Surrogate-model predictions

monoclinic HfO2, Br on O's site next to interstitial H | estimated HSE06 (remark: shallow levels aren't counted) | +2/0 charge-state transition energy above the VBM: 3.78 eV
4H-SiC, substitutional silver on the carbon sublattice next to a carbon vacancy | ML-estimated HSE06 (remark: shallow levels aren't counted) | energy of the 0/-1 transition above the valence band top: 1.81 eV